compound & space group & case & theory & remark & result \\
\hline
Mg3Ni2O5 & Immm, no. 71 & (001) surface plane, from the bulk band edges & ML-HSE06 & - & valence band maximum below the vacuum level 5.6 eV \\
CuScTi11O24 & P-1, no. 2 & (110) surface plane, from the bulk band edges & ML-r2SCAN+U & - & valence band maximum below the vacuum level 5.4 eV \\
B6H20CuTiO16 & P-1, no. 2 & - & ML-r2SCAN+U+rVV10 & - & electron effective mass 22 m_e \\
Hg0.375Cd0.125Mg0.5S–In0.5Al0.125Ga0.375As0.8125Sb0.1875 heterointerface, (001) orientation, at the in-plane lattice constant of GaAs & - & - & ML-HSE06 with spin–orbit coupling & this method failed a lab check & valence band step from In0.5Al0.125Ga0.375As0.8125Sb0.1875 to Hg0.375Cd0.125Mg0.5S -1.8 eV \\
InNi3MoW & Fm-3m, no. 225 & (110) surface plane & ML-RPBE & - & adsorption energy of atomic nitrogen at the GGA-RPBE level -1.2 eV \\
LiPaMn6Ge4O23 & P21/c & (001) surface & ML-r2SCAN & - & valence band maximum below the vacuum level 7.2 eV \\
wurtzstannite copper zinc silicon selenide & - & F_Se & ML-DD-RSH-CAM & further charges may be stable & (0/-) defect level above the top of the valence band 1.9 eV \\
monolayer WSSe (Se side down)/nickel ditelluride & - & - & ML-r2SCAN+rVV10 & - & work of separation without relaxation 0.3 J m-2 \\